Estimated by a model fitted to DFT

At the ML-hybrid DFT (HSE06) level, the complex formed by Re on the Hf site and Ag on the Hf site in monoclinic HfO₂ shows a binding energy E_b for neutral pair from neutral constituents (> 0 is attractive) of 5.65 eV.